Ga$_6$V$_6$TiTa$_2$ (P4/mmm); ML-DFT-r2SCAN; spin polarization at the Fermi level: -2 %